These calculated values have been blurred a little, so none is exact

approximate HSE06 run on θ-Al2O3 in C2/m, Ga on Al's site next to Mg on Al's site finished: binding energy of the complex for (Ga_{Al}–Mg_{Al})⁰ from Ga_{Al}⁰ + Mg_{Al}⁰ (energy cost of separating the pair) = -0.14 eV
approximate HSE06 run on monoclinic ZrO₂, Sr–Cl defect pair (Sr_{Zr}–Cl_{O}) finished: binding energy of the complex for Fermi level in the middle of the gap (energy cost of separating the pair) = 0.91 eV
approximate HSE06 run on 4H-SiC in P6₃mc, S–P defect pair (S_{C}–P_{C}) finished: binding energy of the complex for (P_{C}–S_{C})²⁺ from P_{C}¹⁺ + S_{C}¹⁺ (energy cost of separating the pair) = -0.37 eV
approximate HSE06 run on monoclinic HfO₂, Ti–Sn defect pair (Ti_{Hf}–Sn_{Hf}) finished: charge-state transition level (1-/3-) under the CBM = 1.4 eV
approximate HSE06 run on wurtzite GaN, S–C defect pair (S_{N}–C_{Ga}) finished: binding energy of the complex for Fermi level in the middle of the gap (energy cost of separating the pair) = 0.34 eV